Values estimated by a neural network for materials that may not exist (not simulated directly):

When Hf2Pd on Si(001) is calculated with ML-r2SCAN with HSE06 band edges (remark: this method failed a lab check), the Schottky barrier height for holes is 0.8 eV.